Estimates, from a fitted model

Columns: ML-estimated longitudinal wave velocity [km/s]; ML-estimated ΔH_f [eV/atom]; ML-estimated atomic volume Ω [Å³]
Cs7Si2F15: 3.1 -3.3 20.1
cubic CoRhAlV (No. 225): 6.5 -0.53 12.88
ScAgSe2: 4.0 -1.2 22.1
MnMg2S4: 5.8 -1.2 20.1
Mn0.1Mg1.9Si0.39Sn0.6Bi0.01: 5.4 -0.25 22.8
CuRb4Cl6: 2.9 -1.8 30.4
cubic AgCoSb (No. 216): 4.2 -0.01 17.41
Al0.64In0.1196Ga0.23Br0.0104N: 9 -1.2 11.32
TmCa3Na3P4: 5.4 -1.1 24.0
Li4.37Ga0.89Sn0.24Se3S: 4.1 -1.2 20.2
Ga2K2P2S9: 3.8 -0.9 25.0
In0.9Fe0.1Sb: 3.5 -0.13 29.9
Bi0.75Sb1.25Te0.75Se2.25: 3.1 -0.24 28.7
BiCoTeO: 3.4 -0.63 19.70
GePt2O4: 5.3 -1.0 11.42
Cu2Ga0.03Ge0.97S3: 4.9 -0.39 18.63